Output of a DFT surrogate:

Tm(HCS₂)₃ (R3m) by ML-r²SCAN -> intensity of the strongest IR band 1663 km/mol